A (010)-oriented surface of orthorhombic AgAsBaO₄ (Cmcm) was studied in ML-DFT-r2SCAN, where its filled surface states above valence top equals 0.202 eV.
A (100)-oriented surface of tetragonal copper ruthenium oxide (Cu₂RuO₄) (P4₁) was studied in ML-DFT-r2SCAN, where its filled surface states above valence top equals 0.138 eV.
Within ML-DFT-r2SCAN, a (110)-oriented surface of monoclinic Ca₂O₉Si₂ (C2/c) is found to have a filled surface states above valence top of 0.412 eV.
Within ML-r²SCAN+rVV10, a (101)-oriented surface of orthorhombic Cl₃O₃Rb₂Re (Pnma) is found to have a filled surface states above valence top of 0.55 eV.